# Machine-learning estimates for materials that may not exist

ML-r2SCAN + SOC predicts that Al₂CdGe₂O₈ (space group #15) has a conduction spin splitting coefficient α of 0.0000 eV Å. ML-r2SCAN + SOC gives Tl2CdCaBr6 (space group R-3) a conduction spin splitting coefficient α of 0.0000 eV Å.